Machine-learning estimates, not calculations

At the ML-predicted r2SCAN+rVV10 level, Pnnm Ti2Se(010) on R-3m PtTe(0001) shows a separation work of 1.6 J/m².

According to ML-predicted r2SCAN+rVV10, a monoclinic Ga2O3(100)/NiO(100) junction has a separation work of 2.2 J/m².

At the ML-predicted r2SCAN+rVV10 level, I4/mmm In(001) on P-1 HfZrO4(001) [baddeleyite (001)] (remark: this method failed a lab check: work of separation) shows a separation work of 0.6 J/m².

At the ML-predicted r2SCAN+rVV10 level, a TiAlN2(001) [rock salt (100)]/Hf2Si(101) junction shows a separation work of 2.2 J/m².

At the ML-predicted r2SCAN+rVV10 level, P63/mmc Zn(10-10) on I4/mmm TiAl3(101) shows a separation work of 2.6 J/m².

According to ML-predicted r2SCAN+rVV10, Cmcm TaB(010) on F-43m GaN(110) (remark: this method failed a lab check: work of separation) has a separation work of 4.1 J/m².

At the ML-predicted r2SCAN+rVV10 level, a NbRh3(110)/MgAl2O4(110) junction (remark: this method failed a lab check: work of separation) shows a separation work of 2.1 J/m².

At the ML-predicted r2SCAN+rVV10 level, Pm-3m YMg(100) on P6/mmm ZrB2(11-20) shows a separation work of 3.4 J/m².

According to ML-predicted r2SCAN+rVV10, Pm-3m Ba3SnO(100) on Pnma SrNbO3(101) has a separation work of 2.2 J/m².

According to ML-predicted r2SCAN+rVV10, NiAl(110)/HfSi(111) (FeB type) (remark: this method has passed no lab check, and failed one on pairs that react) has an ideal work of separation (W_sep) of 2.9 J/m².

At the ML-predicted r2SCAN+rVV10 level, a Pt(110)/Sr3Sn2O7(100) junction (remark: this method failed a lab check: work of separation) shows a separation work of 1.4 J/m².

According to ML-predicted r2SCAN+rVV10, a ScNi2(100)/MgAg(110) junction has a separation work of 2.7 J/m².